Learned estimates of DFT results for real and hypothetical materials.

ML-DFT (r2SCAN) run on amorphous SiO2/HfO2 gate stack with 75% Al–25% Ti oxide dipole layer (remark: a learned potential made the glass; this method failed a lab check; the HfO2 is largely crystalline) finished: threshold shift = 0.170 V
ML-r2SCAN+rVV10 run on F-43m ZnS(110) on Im-3m W(111), fit 3 (remark: this method failed a lab check) finished: work of separation = 2.34 J/m²
ML-r2SCAN+rVV10 run on 40.8B2O3·59.2SiO2 glass (remark: a learned potential made the glass) finished: formation energy = -2.72 eV/atom
ML-DFT (r2SCAN) run on SrTb4Si5O17 (P21/m) finished: mean electron effective mass = 0.52 electron masses
ML-r2SCAN+rVV10 run on Zn (0001)–LiAlO2 (100) (γ-LiAlO2 type) interface (remark: this method failed a lab check) finished: work of separation = 0.40 J/m²
ML-r2SCAN+rVV10 run on I-42d ZnGeP2(101) on I-42d CuInS2(101) (remark: this method failed a lab check) finished: work of separation = 1.07 J/m²
ML-DFT (r2SCAN) run on Ru (P63/mmc), dilute Co impurity finished: heat of solution from its element = 0.57 eV
ML-DFT (r2SCAN) run on Ag2PSe3(001) slab (C2/m), from the bulk band edges finished: ionization potential = 5.36 eV
ML-r2SCAN+rVV10 run on B13C87 glass (ρ = 2.338 g/cm³) (remark: a learned potential made the glass) finished: Young's modulus = 307 GPa
ML-r2SCAN+rVV10 run on P-3m1 ZrSe2(0001) on Fm-3m NbC(100) (remark: this method failed a lab check) finished: work of separation = 0.77 J/m²
ML-DFT (r2SCAN) run on SrHfO3 (Pm-3m), Hf and Sr on each other's sites, charge: 0 finished: energy to exchange two nearby atoms = 5.19 eV
ML-HSE06 with spin–orbit coupling run on CdS/AlGaP (Al content 62.5%) heterojunction, strained to GaSb (001) (remark: this method failed a lab check) finished: hole barrier from the first layer into the second = -1.00 eV